Calculated results with some random noise added

At the approximate HSE06 level, a nearest-neighbor pair of an extra, interstitial F atom and O substituting for C in 4H-SiC shows an equilibrium binding energy at the conduction band's bottom of 1.26 eV.

According to approximate HSE06, S substituting for O and S on the O sublattice on neighbouring sites in quartz (SiO2) (space group P3221) has a pair binding energy (S_O(+1) + S_O(+1) → S_O–S_O(+2)) of 0.92 eV.

At the approximate HSE06 level, C on the N sublattice as a nearest neighbour of a single O atom replacing N in wurtzite GaN shows a binding energy in the neutral charge state of 2.78 eV.

According to approximate HSE06, the Al_Zn-Ga_Zn pair in wurtzite ZnO has a Fermi-level-dependent binding energy at mid-gap of -0.88 eV.

At the approximate HSE06 level, N on O's site next to W on In's site in bixbyite In2O3 (remark: the host may rearrange around N_O–W_In(+5); N_O–W_In(+5) may not be converged) shows a defect-pair binding energy for N_O(+2) + W_In(+3) → N_O–W_In(+5) of -1.48 eV.

According to approximate HSE06, the B_Si-P_Si pair in silicon has a binding energy (attraction positive) for B_Si(-1) + P_Si(+1) → B_Si–P_Si(0) of -0.04 eV.

At the approximate HSE06 level, Nb substituting for Mo paired with the V_Mo defect at nearest-neighbour distance in 2H-MoS2 (space group P63/mmc) shows a binding energy (positive if they attract) (Fermi level at mid-gap) of 0 eV.

According to approximate HSE06, the Ta_Hf substitutional defect directly beside Al on the Hf sublattice in monoclinic HfO2 has a binding energy (positive if they attract) (Al_Hf(-1) + Ta_Hf(-1) → Al_Hf–Ta_Hf(-2)) of -0.17 eV.

According to approximate HSE06, Cl occupying one O site as a nearest neighbour of a vacancy on the O sublattice in α-Al2O3 has a binding energy of the +3 complex of 0.36 eV.

According to approximate HSE06, the Mg_Hf-Sc_Hf pair in Hf0.5Zr0.5O2 in hafnia's polar orthorhombic form, with Hf and Zr in alternate (001) planes (remark: the host may rearrange around Mg_Hf–Sc_Hf(+1); the host may rearrange around Mg_Hf(+1); a lower state of Mg_Hf(+1) may be missing) has a binding energy of the complex formed via Mg_Hf(+1) + Sc_Hf(0) → Mg_Hf–Sc_Hf(+1) of 1.08 eV.

At the approximate HSE06 level, an aluminum atom occupying a zirconium site next to carbon substituting for oxygen in monoclinic ZrO2 (space group P21/c) shows a charge-conserving binding energy for Al_Zr(-1) + C_O(+3) → Al_Zr–C_O(+2) of 3.03 eV.

According to approximate HSE06, Mg on the Ti sublattice and Ga substituting for Ti side by side in rutile TiO2 (remark: sensitive to the host's soft mode; Ga_Ti–Mg_Ti(0) may not be converged) has a neutral complex dissociation energy of 0.06 eV.

At the approximate HSE06 level, Al at a Ga site paired with a Li atom occupying a Ga site in β-Ga2O3 (space group C2/m) shows a pair binding energy (Al_Ga(0) + Li_Ga(+1) → Al_Ga–Li_Ga(+1)) of 0.44 eV.

According to approximate HSE06, As on C's site next to Be on C's site in diamond has a pair binding energy for a Fermi level at the conduction band's bottom of 2.18 eV.

At the approximate HSE06 level, Be in place of one Ga atom paired with a V_As vacancy in zinc-blende GaAs (remark: v_As can rearrange into a lower defect) shows a neutral complex dissociation energy of 2 eV.

At the approximate HSE06 level, the nearest-neighbour configuration of one Sr atom in place of a host La atom and Hf at a site normally held by La in hexagonal La2O3 shows a binding energy (positive if they attract) (Fermi level at the conduction band's bottom) of 0.25 eV.